# Learned estimates of DFT results for known or invented materials

Formula & Space group & Functional & ion-clamped dielectric constant (r²SCAN) \\
\hline
Cd$_{2}$NP$_{2}$O$_{6}$F$_{2}$·5H$_{2}$O & P$\bar{1}$ & ML-DFT-r2SCAN & 2.47 \\